Approximate values from a learned model for known or invented materials (not calculations)

| compound | symmetry | theory | predicted band gap [eV] |
|---|---|---|---|
| FeGe12Mo3Y4 | R3m | ML-r2SCAN | 0.0 |
| MgNb2 | Fmmm | ML-r2SCAN | 0.0 |